PbSrSe₂ [R3̄m] by ML-r2SCAN+rVV10 -> bulk modulus 49.7 GPa
SrZnS2 [P21/c] by ML-DFT (r2SCAN) -> bulk modulus 50.2 GPa
NaAl₄Ag₈Sn [I4/mmm] by ML-DFT (r2SCAN) -> bulk modulus 83 GPa
Ag₃ZnAl₂ [Imma] by ML-DFT (r2SCAN) -> bulk modulus 105 GPa
NbVSe₆ [P2₁/m] by ML-DFT (r2SCAN) -> bulk modulus 30.5 GPa
Pd₆Hf₇ [R3̄m] by ML-r2SCAN+rVV10 -> bulk modulus 159 GPa
NaAlO₂ [Ia3̄d] by ML-r2SCAN+D4 -> bulk modulus 92 GPa
NiZn₂Al₆ [P6̄2m] by ML-DFT (r2SCAN) -> bulk modulus 97 GPa
Ca₂BiAsO₆ [C2/m] by ML-DFT (r2SCAN) -> bulk modulus 145 GPa
CuAu₆Al₂ [Fmmm] by ML-r2SCAN+rVV10 -> bulk modulus 154 GPa
Y3NbAl9Zn5Re [P1] by ML-DFT (r2SCAN) -> bulk modulus 99 GPa
Fe₈Co₂Ni₁₀Ge₇ [Pnma] by ML-DFT-PBEsol -> bulk modulus 200 GPa